1. Ba8Mg7CdSe16 in I-4: ML-r²SCAN+rVV10 shifted to the HSE06 gap estimated offset of the absorption onset above the band gap 0.217 eV
2. C7H8Br3N in R3: ML-r²SCAN+rVV10 shifted to the HSE06 gap estimated offset of the absorption onset above the band gap 0.047 eV
3. SrCuF5 in Pm: ML-r²SCAN shifted to the HSE06 gap estimated offset of the absorption onset above the band gap 0.089 eV
4. Cu2Zn2O3 in I41/amd: ML-r²SCAN shifted to the HSE06 gap estimated offset of the absorption onset above the band gap 0.258 eV
5. Ba2Y3Mg3Si3H7 in Cmc21: ML-r²SCAN shifted to the HSE06 gap estimated offset of the absorption onset above the band gap 0.350 eV
6. BeBPO5 in P3221: ML-r²SCAN shifted to the HSE06 gap estimated offset of the absorption onset above the band gap 0.915 eV
7. Ag2Pa2O5F2 in I4/mmm: ML-r²SCAN shifted to the HSE06 gap+SOC estimated offset of the absorption onset above the band gap 0.487 eV
8. Cs4Ag2BiAs in Amm2: ML-r²SCAN+rVV10 shifted to the HSE06 gap estimated offset of the absorption onset above the band gap 0.330 eV
9. IrPTe in Pca21: ML-r²SCAN shifted to the HSE06 gap estimated offset of the absorption onset above the band gap 0.745 eV
10. Na2RaGeS4 in I-42m: ML-r²SCAN+rVV10 shifted to the HSE06 gap estimated offset of the absorption onset above the band gap 0.618 eV
11. K2Tc2BS4O17 in P-1: ML-r²SCAN shifted to the HSE06 gap estimated offset of the absorption onset above the band gap 0.040 eV
12. KBaTaO4 in I4mm: ML-r²SCAN shifted to the HSE06 gap+SOC estimated offset of the absorption onset above the band gap 0.893 eV
13. Fr2LiAsCl6 in Fm-3m: ML-r²SCAN+rVV10 shifted to the HSE06 gap estimated offset of the absorption onset above the band gap 0.332 eV
14. TlCdClF2 in P4mm: ML-r²SCAN+rVV10 shifted to the HSE06 gap estimated offset of the absorption onset above the band gap 0.533 eV
15. C8H7O9Tb in P-1: ML-r²SCAN+rVV10 shifted to the HSE06 gap (remark: 4f levels left out) estimated offset of the absorption onset above the band gap 0.106 eV
16. SrSi6N8 in Imm2: ML-r²SCAN shifted to the HSE06 gap estimated offset of the absorption onset above the band gap 0.446 eV
17. NH4Lu11O16(OH)2 in C2/c: ML-r²SCAN+rVV10 shifted to the HSE06 gap estimated offset of the absorption onset above the band gap 0.177 eV
18. Cs2CaP2O6 in P63/mcm: ML-r²SCAN shifted to the HSE06 gap estimated offset of the absorption onset above the band gap 0.686 eV
19. Li2Sc2HfS6 in P-31m: ML-r²SCAN shifted to the HSE06 gap estimated offset of the absorption onset above the band gap 0.925 eV
20. Sr2Zn2O2TeS in P3m1: ML-r²SCAN shifted to the HSE06 gap estimated offset of the absorption onset above the band gap 1.271 eV
21. Li2V2SiH6O11 in Pbcm: ML-r²SCAN shifted to the HSE06 gap estimated offset of the absorption onset above the band gap 0.068 eV
22. C6H7ClN4O2 in C2/c: ML-r²SCAN+rVV10 shifted to the HSE06 gap estimated offset of the absorption onset above the band gap 0.060 eV
23. Cs3Cd2Cu6SeI5 in Fm-3m: ML-r²SCAN shifted to the HSE06 gap+SOC estimated offset of the absorption onset above the band gap 0.437 eV
24. serpentine Ni3Ge2O5(OH)4 in P31m: ML-r²SCAN+U+rVV10 shifted to the HSE06 gap estimated offset of the absorption onset above the band gap 0.899 eV